Task: estimate the ML-r2SCAN+rVV10 result for a-Si–C–H (69 at.% Si, 10 at.% C and 21 at.% H, 1.885 g/cc) (remark: a learned potential made the glass).
Answer: modulus of elasticity in tension 72 GPa

Task: estimate the ML-r2SCAN+rVV10 result for a-Hf₀.₆₃Sr₀.₃₇O₁.₆₃ (remark: a learned potential made the glass).
Answer: modulus of elasticity in tension 98 GPa

Task: estimate the ML-DFT (PBEsol) result for MnGe₇ in Fm-3m.
Answer: resistivity ρ at 300 K 33 μΩ cm

Task: estimate the ML-r2SCAN+rVV10 result for a-Si₀.₇₆P₀.₁₄Li₀.₁O₁.₉₂ (remark: a learned potential made the glass).
Answer: mass per unit volume 2.3 g/cc